Machine-learning estimates, not calculations

{"formula": "Cu(001) on AlF3(10−10) (rhombohedral trifluoride structure)", "xc": "surrogate r2SCAN+rVV10", "remark": "this method failed a lab check: a work of adhesion's change between two substrates", "separation work [J/m^2]": 0.26}
{"formula": "P-3m1 Ni2In3(10-10) on F-43m BN(111)A", "xc": "surrogate r2SCAN+rVV10", "remark": "this method failed a lab check: work of separation", "ideal work of separation (W_sep) [J/m^2]": 2.13}
{"formula": "Nb5Se4 (100) on a CdF2 (111) substrate", "xc": "surrogate r2SCAN+rVV10", "remark": "this method failed a lab check: work of separation", "ideal work of separation (W_sep) [J/m^2]": 0.7}
{"formula": "c-BN (100) on a LaBO3 (101) substrate", "xc": "surrogate r2SCAN+rVV10", "ideal work of separation (W_sep) [J/m^2]": 2.7}
{"formula": "AlF3 (10-14) on a ScAlN2 (010) [wurtzite (10-10)] substrate", "xc": "surrogate r2SCAN+rVV10", "ideal work of separation (W_sep) [J/m^2]": 2.49}
{"formula": "CoPt (100) on a RbTbS2 (10-14) substrate", "xc": "surrogate r2SCAN+rVV10", "remark": "this method failed a lab check: work of separation", "ideal work of separation (W_sep) [J/m^2]": 1.66}
{"formula": "Y2BiO2 (001) on a CaGe2O5 (010) substrate", "xc": "surrogate r2SCAN+rVV10", "remark": "this method failed a lab check: work of separation", "ideal work of separation (W_sep) [J/m^2]": 1.33}
{"formula": "P63/mmc Co(0001) on P21/m PbTi3O7(001)", "xc": "surrogate r2SCAN+rVV10", "remark": "this method failed a lab check: work of separation", "ideal work of separation (W_sep) [J/m^2]": 1.59}
{"formula": "Sr2Ta2O7 (010) on a BaSnO3 (100) substrate", "xc": "surrogate r2SCAN+rVV10", "ideal work of separation (W_sep) [J/m^2]": 1.23}
{"formula": "TiAl3 (112) on a rhombohedral Ga2O3 (01-12) substrate", "xc": "surrogate r2SCAN+rVV10", "remark": "this method failed a lab check: work of separation", "ideal work of separation (W_sep) [J/m^2]": 2.23}
{"formula": "SrPd5 (11-21) on a Cu (110) substrate", "xc": "surrogate r2SCAN+rVV10", "ideal work of separation (W_sep) [J/m^2]": 3.11}
{"formula": "Ir (111)–molybdenum disilicide-type MoSi2 (001) interface", "xc": "surrogate r2SCAN+rVV10", "remark": "this method has passed no lab check, and failed one on pairs that react", "separation work [J/m^2]": 4.83}
{"formula": "ScPO4 (110) on a Li2O (111) substrate", "xc": "surrogate r2SCAN+rVV10", "ideal work of separation (W_sep) [J/m^2]": 0.54}
{"formula": "ZnO (10-10) on a Cu2MgSiSe4 (110) substrate", "xc": "surrogate r2SCAN+rVV10", "ideal work of separation (W_sep) [J/m^2]": 0.73}
{"formula": "Ta2N (10-10) on a RuB2 (001) substrate", "xc": "surrogate r2SCAN+rVV10", "ideal work of separation (W_sep) [J/m^2]": 4.23}
{"formula": "BaNb4O6 (100) on a Hf (0001) substrate", "xc": "surrogate r2SCAN+rVV10", "ideal work of separation (W_sep) [J/m^2]": 3.58}